formula  space group  method  shear modulus [GPa]
Ca₂ZnGe₂O₇  P4̄2₁m  ML-DFT (r2SCAN)  29.7
Sc₃GdN  Pm3̄m  ML-r²SCAN+rVV10  59
Hf₁₅Te₃Se₂₅S₂  Pm  ML-r²SCAN+rVV10  22.6
Mn₂Al₃Si₂  Cm  ML-DFT (r2SCAN)  102